1. orthorhombic SrMgPBr (Pnma): ML-r²SCAN+rVV10 electron effective mass 0.45 mₑ